All values below are estimates from a machine-learned model of what the named method would give, not calculations or measurements. Some random noise has been added.

Applied to the AgMg(110)/TiSi-ended Ti5Si3(10-11) (Mn5Si3 structure) stack with P at 0.38 monolayer coverage between the layers (remark: not checked against measurements), ML-predicted r2SCAN gives the work of separation as about 1.5 J/m2.
For reference, the ML-predicted r2SCAN+rVV10 relaxed separation energy per unit area for Pt(111)/CuAl2-type Ni2B(101) with Cl at an areal density of 13.6 nm^-2 between film and substrate (remark: this method has passed no lab check, and failed one on pairs that react) is 1.9 J/m2.
Next is substitutional As on the Si site located at the SiGe(001)/Cr3Si boundary (remark: an idealized interface), where ML-predicted r2SCAN puts the segregation energy (minimum dopant energy over interface sites minus its energy within the semiconductor) at -1.1 eV.
ML-predicted r2SCAN predicts the film-substrate work of separation (including relaxation, with the impurity remaining on the surface where it is more stable) for the interface between Au(111) and rock salt-type VC(001) containing Cr at 1/3 monolayer coverage (remark: not checked against measurements) to be 1.6 J/m2.
For the first-neighbour pair formed by an interstitial N atom and interstitial Al in rutile SnO2 (remark: all defects neutral), the ML-predicted HSE06 defect-pair binding energy is 3.0 eV.
ML-predicted HSE06 puts the defect-defect binding energy for Ge with the Br_Ge substitutional defect sitting right next to Mo at an interstitial site (remark: all defects neutral) at 2.30 eV.
For a single N atom replacing Si with one S atom in an interstitial position as its nearest neighbour in Si (Fd-3m), we find the ML-predicted HSE06 pair binding energy (energy of the isolated neutral defects minus that of the neutral pair) to be 2.6 eV.
ML-predicted r2SCAN+rVV10 interfacial work of separation (both surfaces relaxed, impurity retained by the one that binds it more strongly) for Nb2O5(111) (B-type pentoxide structure) covered first with 12.9 B atoms per square nanometre and then with Ag(001) (remark: this method failed a lab check: a work of adhesion's change between two substrates): 1.3 J/m².
The ML-predicted HSE06 value of the defect binding energy (pair and separate parts all uncharged, positive means bound) for Ag substituting for Ge and one F atom in place of a host Ge atom in adjacent positions in the Ge lattice is about 2.0 eV.
Going by ML-predicted HSE06, the pair binding energy for the V_Te defect next to substitutional Bi on the Te site in zinc-blende CdTe (remark: all defects neutral) should be about 0.9 eV.
In this work, the solute segregation energy (energy with the dopant at its preferred interface site less that with it in the semiconductor) for interstitial Mn at the plane of contact between ScSi and Si(111) (remark: an idealized interface) at the ML-predicted r2SCAN level is -2.0 eV.
If you need the pairwise binding energy for the 1NN complex of Re substituting for In with Na at an interstitial site in InGaAs2 (remark: all defects neutral), ML-predicted HSE06 gives about 0.4 eV.
The relaxed adhesion energy (work per area to split the interface, minimized over which surface keeps the impurity) obtained with ML-predicted r2SCAN+rVV10 for the Co(0001)/fluorite-type CaF2(111) interface after the addition of Si at a dose of 3.9e14 cm^-2 (remark: this method failed a lab check: a work of adhesion's change between two substrates) is 0.56 J/m².
Note that the ML-predicted HSE06 binding energy (cost of moving the two defects far apart, all species neutral) for the Se-on-O substitution directly beside the Sr-on-Hf substitution in HfO2 (P21/c) is 1.7 eV.
If you need the work of separation for Ni(111)/AlF3(11-20) (rhombohedral trifluoride structure) with S at 2/3 monolayer coverage between film and substrate (remark: this method failed a lab check: a work of adhesion's change between two substrates), ML-predicted r2SCAN+rVV10 gives 0.3 J/m2.
Result for a cluster of three Mg substituted next to a vacancy in silicon after capturing interstitial Nb, ML-predicted HSE06 level, attachment energy (one extra neutral interstitial joining a neutral cluster, positive if bound): 2.02 eV.
